Approximate values: calculated results with some random noise added.

Note that the approximate HSE06 migration barrier (in all three dimensions) for diffusion of interstitial Sn in AlLaO3 (R-3c, rhombohedral, q = 0) (remark: r2SCAN's barrier changed by -0.60 eV from the smaller supercell to the larger, so it may not be converged in the cell's size) is about 2.22 eV.
Checked the approximate r²SCAN migration barrier (within the (0 0 1) plane) for S migration by the vacancy mechanism in ZnO (P63mc, wurtzite, on O's site, paired with a vacancy of O, charge +2) and got about 1.12 eV.
The table lists the approximate HSE06 migration barrier (in all three dimensions) for diffusion of interstitial Mg in In2O3 (Ia-3, bixbyite, q = +2) as about 0.97 eV.
We consider diffusion of interstitial Ge in N4Si3 (P6_3/m, β-phase, q = +2), for which the approximate HSE06 migration barrier (along [0 0 1]) is about 0.28 eV.
Evaluating the migration barrier (within the (0 0 1) plane) for diffusion of interstitial Zn in S2W (P6_3/mmc, bulk 2H, q = +2) with approximate r²SCAN gives about 0.84 eV.
